compound	method	remark	formation energy per atom [eV atom⁻¹]
amorphous Ga29S15Se56	ML-r²SCAN+D3	a learned potential made the glass	-0.41
amorphous silicon-arsenic-antimony-tellurium-selenium (6 at.% Si, 18 at.% As, 20 at.% Sb, 50 at.% Te and 6 at.% Se)	ML-r²SCAN+D3	a learned potential made the glass	0.03
amorphous Si27Ga6As3Se52Te12	ML-r²SCAN+D3	a learned potential made the glass	-0.31
amorphous Ge24.4Al15O39.4N21.2	ML-r2SCAN meta-GGA	a learned potential made the glass	-1.87
amorphous Y-Si-Ta-Al-O (cation ratio Y:Si:Ta:Al = 39:27:26:8)	ML-r2SCAN meta-GGA	a learned potential made the glass	-3.29
amorphous Ti56Al44 oxynitride with 32% N	ML-r2SCAN meta-GGA	a learned potential made the glass	-2.33
amorphous silicon-arsenic-tellurium-selenium (16 at.% Si, 31 at.% As, 44 at.% Te and 9 at.% Se)	ML-r²SCAN+D3	a learned potential made the glass	0.04
amorphous Si33.4Mg3.3O50N13.3	ML-r2SCAN meta-GGA	a learned potential made the glass	-2.44
amorphous Al43Si38La19 oxide	ML-r2SCAN meta-GGA	a learned potential made the glass	-3.18
amorphous Si30.7Sr5Ti2.7O41.3N20.3	ML-r2SCAN meta-GGA	a learned potential made the glass	-2.31
amorphous (La0.54Ga0.41Sc0.05)2O3	ML-r2SCAN meta-GGA	a learned potential made the glass	-3.04
amorphous Mg52Si48 oxynitride with 18% N	ML-r2SCAN meta-GGA	a learned potential made the glass	-2.56
amorphous Si-Sc-O (cation ratio Si:Sc = 61:39)	ML-r2SCAN meta-GGA	a learned potential made the glass	-3.18
amorphous arsenic-selenium (7 at.% As and 93 at.% Se)	ML-r²SCAN+D3	a learned potential made the glass	0.07
amorphous Sb64Y36 oxide	ML-r2SCAN meta-GGA	a learned potential made the glass	-2.40
amorphous Mg-doped SiO2 (23 cation % Mg)	ML-r2SCAN meta-GGA	a learned potential made the glass	-2.91
amorphous gallium-antimony-tellurium-selenium (6 at.% Ga, 10 at.% Sb, 50 at.% Te and 34 at.% Se)	ML-r²SCAN+D3	a learned potential made the glass	-0.05
amorphous tin-germanium-antimony-tellurium (45 at.% Sn, 23 at.% Ge, 3 at.% Sb and 29 at.% Te)	ML-r²SCAN+D3	a learned potential made the glass	-0.04
amorphous gallium-arsenic (47 at.% Ga and 53 at.% As)	ML-r²SCAN+D3	a learned potential made the glass	-0.41
amorphous Ge-Mg-O (cation ratio Ge:Mg = 69:31)	ML-r2SCAN meta-GGA	a learned potential made the glass	-2.32
amorphous Si-La-Y-O (cation ratio Si:La:Y = 66:27:7)	ML-r2SCAN meta-GGA	a learned potential made the glass	-3.21
amorphous La-Mg-Si-O (cation ratio La:Mg:Si = 40:39:21)	ML-r2SCAN meta-GGA	a learned potential made the glass	-3.26
amorphous Ge38Si12Ga5Te16S29	ML-r²SCAN+D3	a learned potential made the glass	-0.14
amorphous gallium-germanium-silicon-sulfur (23 at.% Ga, 12 at.% Ge, 5 at.% Si and 60 at.% S)	ML-r²SCAN+D3	a learned potential made the glass	-0.56
amorphous Y-doped SiO2 (24 cation % Y)	ML-r2SCAN meta-GGA	a learned potential made the glass	-3.11
amorphous Si-La-Al-Ti-O (cation ratio Si:La:Al:Ti = 44:27:23:6)	ML-r2SCAN meta-GGA	a learned potential made the glass	-3.23
amorphous (Al0.48La0.27Sc0.25)2O3	ML-r2SCAN meta-GGA	a learned potential made the glass	-3.42
amorphous germanium-arsenic-tellurium (11 at.% Ge, 31 at.% As and 58 at.% Te)	ML-r²SCAN+D3	a learned potential made the glass	0.10
amorphous Si76Mg17Ta7 oxide	ML-r2SCAN meta-GGA	a learned potential made the glass	-2.91
amorphous Sc-Y-Mg-O (cation ratio Sc:Y:Mg = 43:33:24)	ML-r2SCAN meta-GGA	a learned potential made the glass	-3.36
amorphous La-Si-Al-Sr-O (cation ratio La:Si:Al:Sr = 41:37:17:5)	ML-r2SCAN meta-GGA	a learned potential made the glass	-3.36
amorphous Si22.5Sc12.8Al3.5O44.7N16.5	ML-r2SCAN meta-GGA	a learned potential made the glass	-2.62